Compound  Symmetry  System  Method  Remark  Result
Na₂Y₂Zr₃CO₁₂  P4/mmm  -  ML-r2SCAN shifted to the HSE06 gap  -  photon energy hν at the 10 per micron onset of direct absorption 6.14 eV
KSrPO₄ (potassium strontium phosphate)  Pnma  for T = 300 K  ML-r²SCAN  -  phonon thermal conductivity for a grain size of 100 nm 1.31 W/(m K)
apatite-type SVAP  -  F vacancy (Vac_F)  ML-DD-RSH-CAM  further charges may be stable  transition level ε(+1/0) measured down from the CBM 2.12 eV
Ca2HfS4  Cmmm  -  ML-r2SCAN+rVV10  -  ω_LO,max at Γ 356 cm⁻¹